Estimated by a model fitted to DFT

MgPd(100) [Pm3̄m] on top of BiOF(001) [P4/nmm]
functional: ML-predicted r2SCAN+rVV10
remark: this method failed a lab check: work of separation
work of separation W_sep: 0.99 J m-2

Immm Nb3B4(001) on P42/mnm SnO2(100)
functional: ML-predicted r2SCAN+rVV10
remark: this method failed a lab check: work of separation
work of separation W_sep: 3.7 J m-2

SrSn(010) [Cmcm] on top of HoTl(100) [Pm3̄m]
functional: ML-predicted r2SCAN+rVV10
work of separation W_sep: 1.32 J m-2

GaAs(110) [F4̄3m] on top of UO₃(110) [Pm3̄m]
functional: ML-predicted r2SCAN+rVV10
work of separation W_sep: 0.97 J m-2

V₃B₄(110) [Immm] on top of La₂O₂Te(103) [I4/mmm]
functional: ML-predicted r2SCAN+rVV10
remark: this method failed a lab check: work of separation
work of separation W_sep: 1.36 J m-2

Fm-3m ThGe(100) on R-3m PtCoO2(0001)
functional: ML-predicted r2SCAN+rVV10
work of separation W_sep: 5.05 J m-2

Pm-3n Mo3Si(100) on Pnma ScAlO3(100)
functional: ML-predicted r2SCAN+rVV10
remark: this method failed a lab check: work of separation
work of separation W_sep: 1.85 J m-2

P4/mmm FePt(001) on P42/mnm RuO2(101)
functional: ML-predicted r2SCAN+rVV10
work of separation W_sep: 3.62 J m-2

Na(110)/Si-terminated V₃Si(111) interface
functional: ML-predicted r2SCAN+rVV10
remark: this method has passed no lab check, and failed one on pairs that react
work of separation W_sep: 1.27 J m-2

AgMg(110) on CaO(110) (rock salt structure)
functional: ML-predicted r2SCAN+rVV10
remark: this method failed a lab check: a work of adhesion's change between two substrates
work of separation W_sep: 1.46 J m-2

Ba₂ZnAs₂(010) [Ibam] on top of Zr₂N₂S(0001) [P6₃/mmc]
functional: ML-predicted r2SCAN+rVV10
work of separation W_sep: 0.9 J m-2

LaSb₅O₁₂(101̄4) [R3̄m] on top of Rb₂PbCl₆(110) [Fm3̄m]
functional: ML-predicted r2SCAN+rVV10
work of separation W_sep: 0.37 J m-2

Pnma YAlO3(100) on F-43m TbNiSb(110)
functional: ML-predicted r2SCAN+rVV10
work of separation W_sep: 1.45 J m-2

P6/mmm ZrB2(10-11) on Fm-3m ScB12(111)
functional: ML-predicted r2SCAN+rVV10
work of separation W_sep: 4.75 J m-2

Bi₂Te₃(0001) [R3̄m] on top of KPrO₂(0001) [R3̄m]
functional: ML-predicted r2SCAN+rVV10
work of separation W_sep: 0.35 J m-2

BaTiO₃(110) [P4mm] on top of Tl₂PtCl₆(110) [Fm3̄m]
functional: ML-predicted r2SCAN+rVV10
work of separation W_sep: 0.39 J m-2

R-3m Bi(01-12) on P42/mnm ZnSb2O6(100)
functional: ML-predicted r2SCAN+rVV10
remark: this method failed a lab check: work of separation
work of separation W_sep: 0.75 J m-2

Nb₃Sn(110) [Pm3̄n] on top of NdAlO₃(112̄0) [R3̄c]
functional: ML-predicted r2SCAN+rVV10
remark: this method failed a lab check: work of separation
work of separation W_sep: 2.37 J m-2

ZnGa₂Te₄(100) [I4̄] on top of UO₃(110) [Pm3̄m]
functional: ML-predicted r2SCAN+rVV10
work of separation W_sep: 0.55 J m-2

Cu(110) [Fm3̄m] on top of Cs₂PtCl₆(110) [Fm3̄m]
functional: ML-predicted r2SCAN+rVV10
remark: this method failed a lab check: work of separation
work of separation W_sep: 0.61 J m-2

Pm-3n Mo3Ge(100) on R-3m LiPb(10-11)
functional: ML-predicted r2SCAN+rVV10
work of separation W_sep: 2.43 J m-2

ScNiBi(110) [F4̄3m] on top of Te(101̄0) [P3₁21]
functional: ML-predicted r2SCAN+rVV10
work of separation W_sep: 1.41 J m-2

P-6m2 TaN(10-10) on I4/mmm Pt2Si(100)
functional: ML-predicted r2SCAN+rVV10
work of separation W_sep: 1.66 J m-2

PtTe(0001) [R3̄m] on top of BaS₃(001) [P4̄2₁m]
functional: ML-predicted r2SCAN+rVV10
remark: this method failed a lab check: work of separation
work of separation W_sep: 0.27 J m-2